These calculated values have been blurred a little, so none is exact.

Question: For Cr hopping between interstitial positions in zircon-type ZrSiO4 (I4_1/amd, no. 141, triply positive, unpaired electrons: 3), what is the upper bound on the migration barrier (in all three dimensions) in approximate r2SCAN? Answer: 3.00 eV.
Approximate r2SCAN predicts the upper bound on the migration barrier (in all three dimensions) for S hopping between interstitial positions in monoclinic HfO2 (P2_1/c, no. 14, doubly positive) to be 3.46 eV.
For reference, the approximate r2SCAN upper bound on the migration barrier (within the (0 1 0) plane) for W migration by the interstitial mechanism in HfZrO4 (Pc, ordered ferroelectric, charge +2) is 3.28 eV.
According to approximate r2SCAN, the upper bound on the migration barrier (in all three dimensions) for Na migration by the interstitial mechanism in Y3Al5O12 (Ia-3d, garnet, charge +1) equals 0.9 eV.
Turning to migration of the Ca_Al–v_Al pair in AlN (net charge -4) (remark: The guest and the vacancy have formal charges of one sign, so they may repel, and be kept together only by the definition), the approximate r2SCAN upper bound on the migration barrier (in all three dimensions) amounts to about 3.4 eV.
We consider Au hopping between interstitial positions in monoclinic ZrO2 (P2_1/c, no. 14, singly negative) (remark: The r2SCAN search in 96 sites also met a path whose top is at only about 1.3 eV), for which the approximate r2SCAN upper bound on the migration barrier (in all three dimensions) is about 3.5 eV.
Method: approximate r2SCAN; property: upper bound on the migration barrier (within the (0 1 0) plane); structure: Ta hopping between interstitial positions in polar orthorhombic HfO2 (Pca2_1, no. 29, doubly positive, unpaired electrons: 1) (remark: r2SCAN's barrier changed by +0.33 eV from the smaller supercell to the larger, so it may not be converged in the cell's size); value: 2.78 eV.
The approximate r2SCAN number for the upper bound on the migration barrier (in all three dimensions) of migration of the Sc_Zr–v_Zr pair in monoclinic ZrO2 (P2_1/c, no. 14, net charge -5) (remark: The guest and the vacancy have formal charges of one sign, so they may repel, and be kept together only by the definition) is about 3.4 eV.
Our approximate r2SCAN estimate of the upper bound on the migration barrier (in all three dimensions) for Pd hopping between interstitial positions in θ-Al2O3 (C2/m, no. 12, doubly positive) is about 2.5 eV.
